Surrogate-model predictions

{"compound": "Ni3Sn4(20-1)/hexagonal CdS(10-10) interface", "method": "estimated r2SCAN+rVV10", "remark": "this method failed a lab check: work of separation", "work of separation per unit area [J/m^2]": 1.1}
{"compound": "Fm-3m Rh2P(100) on Fm-3m RbF(100)", "method": "estimated r2SCAN+rVV10", "remark": "this method failed a lab check: work of separation", "work of separation per unit area [J/m^2]": 0.61}
{"compound": "TiGa3(112)/tetragonal HfO2(100) interface", "method": "estimated r2SCAN+rVV10", "remark": "this method failed a lab check: work of separation", "work of separation per unit area [J/m^2]": 1.39}
{"compound": "MoSi2(110)/AgCl(100) interface", "method": "estimated r2SCAN+rVV10", "remark": "this method failed a lab check: work of separation", "work of separation per unit area [J/m^2]": 1.3}
{"compound": "Pm-3m FeNi3(100) on Fm-3m CsH(110)", "method": "estimated r2SCAN+rVV10", "remark": "this method failed a lab check: work of separation", "work of separation per unit area [J/m^2]": 1.13}
{"compound": "MgAu(100)/Zr2Ni(211) interface", "method": "estimated r2SCAN+rVV10", "work of separation per unit area [J/m^2]": 3.06}
{"compound": "I-43d Y2C3(110) on Fm-3m Ag(110)", "method": "estimated r2SCAN+rVV10", "work of separation per unit area [J/m^2]": 1.97}
{"compound": "CuS2(110)/Sr2Ta2O7(010) interface", "method": "estimated r2SCAN+rVV10", "remark": "this method failed a lab check: work of separation", "work of separation per unit area [J/m^2]": 0.44}
{"compound": "W2C(101)/Y2C(0001) interface", "method": "estimated r2SCAN+rVV10", "work of separation per unit area [J/m^2]": 3.32}
{"compound": "La2Hf2O7(110)/CaF2(110) interface", "method": "estimated r2SCAN+rVV10", "work of separation per unit area [J/m^2]": 1.07}
{"compound": "Y2C(10-14)/AlB2-type YSi2(10-10) interface", "method": "estimated r2SCAN+rVV10", "work of separation per unit area [J/m^2]": 2.4}
{"compound": "Cu3Sn(100)/TiAl(101) interface", "method": "estimated r2SCAN+rVV10", "work of separation per unit area [J/m^2]": 3.31}
{"compound": "BaSiO3(001)/BaHCl(101) interface", "method": "estimated r2SCAN+rVV10", "work of separation per unit area [J/m^2]": 0.45}
{"compound": "Cu(111)/Cu2CdSnTe4(001) interface", "method": "estimated r2SCAN+rVV10", "remark": "this method failed a lab check: work of separation", "work of separation per unit area [J/m^2]": 1.35}
{"compound": "P-3m1 TiSe2(0001) on Pbam Y4C5(100)", "method": "estimated r2SCAN+rVV10", "work of separation per unit area [J/m^2]": 1.66}
{"compound": "Fm-3m CsH(100) on Fm-3m RbCl(100)", "method": "estimated r2SCAN+rVV10", "work of separation per unit area [J/m^2]": 0.32}
{"compound": "HfN(100)/ZnTe(110) interface", "method": "estimated r2SCAN+rVV10", "remark": "this method failed a lab check: work of separation", "work of separation per unit area [J/m^2]": 1.09}
{"compound": "TmIn3(111)/PrHg(111) interface", "method": "estimated r2SCAN+rVV10", "work of separation per unit area [J/m^2]": 1.87}
{"compound": "TaAs(103)/NiGe(001) interface", "method": "estimated r2SCAN+rVV10", "work of separation per unit area [J/m^2]": 2.22}
{"compound": "MgB7(001)/SrZnO2(001) interface", "method": "estimated r2SCAN+rVV10", "work of separation per unit area [J/m^2]": 2.41}
{"compound": "Cu(100)/SrHCl(001) interface", "method": "estimated r2SCAN+rVV10", "remark": "this method failed a lab check: work of separation", "work of separation per unit area [J/m^2]": 0.45}
{"compound": "Pnma P2O5(100) on Fm-3m KI(100)", "method": "estimated r2SCAN+rVV10", "work of separation per unit area [J/m^2]": 0.19}
{"compound": "P21/m ZrSe3(001) on Fm-3m LiH(100)", "method": "estimated r2SCAN+rVV10", "work of separation per unit area [J/m^2]": 0.41}
{"compound": "NaBr(100)/ScAlN2(110) [wurtzite (10-10)] interface", "method": "estimated r2SCAN+rVV10", "work of separation per unit area [J/m^2]": 0.6}
{"compound": "TaB(010)/CaZrO3(001) interface", "method": "estimated r2SCAN+rVV10", "remark": "this method failed a lab check: work of separation", "work of separation per unit area [J/m^2]": 2.8}
{"compound": "Mo3Si(100)/NbSe3(001) interface", "method": "estimated r2SCAN+rVV10", "work of separation per unit area [J/m^2]": 2.38}
{"compound": "TaSe3(001)/BeTe(110) interface", "method": "estimated r2SCAN+rVV10", "remark": "this method failed a lab check: work of separation", "work of separation per unit area [J/m^2]": 0.27}
{"compound": "Ta2Ni(110)/Sb2Te(0001) interface", "method": "estimated r2SCAN+rVV10", "work of separation per unit area [J/m^2]": 2.97}
{"compound": "NbAs(001)/YRh2(111) interface", "method": "estimated r2SCAN+rVV10", "work of separation per unit area [J/m^2]": 3.31}
{"compound": "HfH2(101)/Nb5Ge3(211) interface", "method": "estimated r2SCAN+rVV10", "work of separation per unit area [J/m^2]": 2.54}
{"compound": "Cu3Sn(100)/ZrB2(0001) interface", "method": "estimated r2SCAN+rVV10", "work of separation per unit area [J/m^2]": 3.59}
{"compound": "TaSb2(001)/CdZnTe2(112) [zincblende (110)] interface", "method": "estimated r2SCAN+rVV10", "remark": "this method failed a lab check: work of separation", "work of separation per unit area [J/m^2]": 1.25}